Surrogate-model predictions

- wurtzite GaN, complex of one I atom in place of a host N atom and the W_Ga substitutional defect at nearest-neighbour separation: surrogate HSE06 binding energy (positive if they attract) (I_N(+2) + W_Ga(+3) → I_N–W_Ga(+5)) -2.25 eV